Surrogate-model predictions

Within estimated r2SCAN+rVV10, Pm-3m PrMg(110) on I4/mcm Cr5B3(001) is found to have a work of separation of 3.29 J/m².
Within estimated r2SCAN+rVV10, orthorhombic Ir<sub>2</sub>Si(001) on a tetragonal Co<sub>2</sub>B(101) substrate is found to have a work of separation of 4.05 J/m².
Within estimated r2SCAN+rVV10, cubic YB<sub>12</sub>(110) on a HfO<sub>2</sub>(010) (Pbca) substrate (remark: this method failed a lab check: work of separation) is found to have a work of separation of 2.7 J/m².
Fd-3m YPt2(110) on P21/m PbTi3O7(100) was studied in estimated r2SCAN+rVV10 (remark: this method failed a lab check: work of separation), where its work of separation equals 1.77 J/m².
β-Mo<sub>2</sub>N(001) on a tetragonal Nb<sub>4</sub>N<sub>5</sub>(100) substrate was studied in estimated r2SCAN+rVV10, where its work of separation equals 2.42 J/m².
tetragonal Nb<sub>4</sub>O<sub>5</sub>(100) on a cubic PbS(110) substrate was studied in estimated r2SCAN+rVV10 (remark: this method failed a lab check: work of separation), where its work of separation equals 1.89 J/m².
α-Ti<sub>3</sub>SiC<sub>2</sub>(10-12) on a zinc-blende ZnTe(100) substrate was studied in estimated r2SCAN+rVV10 (remark: this method failed a lab check: work of separation), where its work of separation equals 1.16 J/m².
P-43m Cu3NbS4(100) on F-43m ZnS(100) was studied in estimated r2SCAN+rVV10, where its work of separation equals 0.94 J/m².
cubic TaN(100) on a tetragonal Sr<sub>2</sub>Nb<sub>5</sub>O<sub>9</sub>(001) substrate was studied in estimated r2SCAN+rVV10, where its work of separation equals 1.24 J/m².
Within estimated r2SCAN+rVV10, Fm-3m Co2MnSi(110) on Fm-3m TbTe(100) is found to have a work of separation of 1.88 J/m².
Within estimated r2SCAN+rVV10, Ir(001) on NaCl(110) (rock salt structure) (remark: this method failed a lab check: a work of adhesion's change between two substrates) is found to have a work of separation of 0.81 J/m².
Within estimated r2SCAN+rVV10, Pm-3m PrMg(100) on P63/mmc Ru(10-10) is found to have a work of separation of 3.82 J/m².